crystal, symmetry, theory, formation energy [eV/atom]
Ag3Al2Si2Se9, I41/amd, ML-r²SCAN, -0.51
CsAgCu2S2, C2/m, ML-r2SCAN+rVV10, -0.55